{"compound": "FeGaTeO6", "space_group": "P-3", "method": "ML-HSE06 hybrid DFT", "electronic dielectric constant": 4.49}
{"compound": "1L InSe supported on VS2", "method": "ML-r2SCAN+rVV10", "unrelaxed work of separation W_sep [J m-2]": 0.25}